crystal	space group	case	functional	remark	result
Fe1 Li4 O6 Ta1	C2	-	ML-r2SCAN+U	without LO-TO splitting	top zone-centre optical mode 733 1/cm
Be2Si2AsP3	C2	Al on Si's site, in the growth that favours it most	ML-r2SCAN with HSE06 band edges	further charges may be stable	formation energy ΔEf with the Fermi level at the center of the bandgap 0.34 eV